Predictions of a model fitted to DFT for possibly hypothetical materials (not simulated directly)

ML-r²SCAN+rVV10 predicts that bilayer CrSeBr (remark: this method failed a lab check) has a work of adhesion (W_ad) of 0.24 J m-2.
ML-r²SCAN+rVV10 predicts that a stack of two AlSe monolayers (remark: this method failed a lab check) has a work of adhesion (W_ad) of 0.22 J m-2.
ML-r²SCAN+rVV10 predicts that a stack of two CaPGe3 monolayers (remark: this method failed a lab check) has a work of adhesion (W_ad) of 0.36 J m-2.
ML-r²SCAN+rVV10 gives a stack of two TiVTe4 monolayers (remark: this method failed a lab check) a work of adhesion (W_ad) of 0.36 J m-2.
ML-r²SCAN+rVV10 predicts that bilayer ThNBr (remark: this method failed a lab check) has a work of adhesion (W_ad) of 0.37 J m-2.
ML-r²SCAN+rVV10 gives bilayer ZnI2 (space group 166) (remark: this method failed a lab check) a work of adhesion (W_ad) of 0.19 J m-2.
ML-r²SCAN+rVV10 predicts that a stack of two ZrNbS4 monolayers (remark: this method failed a lab check) has a work of adhesion (W_ad) of 0.33 J m-2.
ML-r²SCAN+rVV10 gives a stack of two TaTe4Cl monolayers (remark: this method failed a lab check) a work of adhesion (W_ad) of 0.31 J m-2.
ML-r²SCAN+rVV10 predicts that a stack of two Li2TeO3 monolayers (remark: this method failed a lab check) has a work of adhesion (W_ad) of 0.27 J m-2.
ML-r²SCAN+rVV10 gives a stack of two Nb2PtSe6 monolayers (remark: this method failed a lab check) a work of adhesion (W_ad) of 0.35 J m-2.
ML-r²SCAN+rVV10 predicts that bilayer PbSb2S4 (remark: this method failed a lab check) has a work of adhesion (W_ad) of 0.29 J m-2.
ML-r²SCAN+rVV10 predicts that a stack of two SiSb2Te4 monolayers (remark: this method failed a lab check) has a work of adhesion (W_ad) of 0.33 J m-2.
ML-r²SCAN+rVV10 predicts that a stack of two HgCdAsBr monolayers (remark: this method failed a lab check) has a work of adhesion (W_ad) of 0.36 J m-2.
ML-r²SCAN+rVV10 gives a stack of two Sn2TlSe3 monolayers (remark: this method failed a lab check) a work of adhesion (W_ad) of 0.43 J m-2.
ML-r²SCAN+rVV10 predicts that a stack of two MnSiTe monolayers (remark: this method failed a lab check) has a work of adhesion (W_ad) of 0.35 J m-2.
ML-r²SCAN+rVV10 gives a stack of two Cl2S2O monolayers (remark: this method failed a lab check) a work of adhesion (W_ad) of 0.21 J m-2.